Q: What does ML-r2SCAN+rVV10 with HSE06 band edges give for Fm-3m TiN(100) on F-43m TiPtGe(110) (remark: this method failed a lab check)?
A: The Schottky barrier to the conduction band is 1.10 eV.

Task: estimate the ML-r2SCAN+rVV10 with HSE06 band edges result for P-31m Ta2N(10-10) on R-3m LaCuO2(01-12) (remark: this method failed a lab check).
Answer: Schottky barrier to the conduction band 1.21 eV